Values estimated by a neural network for possibly hypothetical materials.

ML-r2SCAN+U+rVV10 run on Y3TiO6(0 1 1) slab in Pm finished: surface energy per unit area = 1.39 J/m2
ML-GGA-PBEsol run on CaPdSi(1 1 0) slab in P213 finished: surface energy per unit area = 1.17 J/m2
ML-r²SCAN run on Zr4Nb2VMoC8(31-42) slab in R3m finished: surface energy per unit area = 1.76 J/m2
ML-r²SCAN run on barium digermanate(1 1 0) slab in P-1 finished: surface energy per unit area = 0.64 J/m2
ML-r2SCAN+rVV10 run on SrZr9Pd3Se19(2 1 0) slab in Pm-3n finished: surface energy per unit area = 0.69 J/m2
ML-GGA-PBEsol run on WRe(21-34) slab in R-3 finished: surface energy per unit area = 3.57 J/m2
ML-r²SCAN run on Pt3Ge(01-18) slab in R-3m finished: surface energy per unit area = 1.41 J/m2
ML-r2SCAN+rVV10 run on AgCdYSe3(1 0 6) slab in I-42d finished: surface energy per unit area = 0.55 J/m2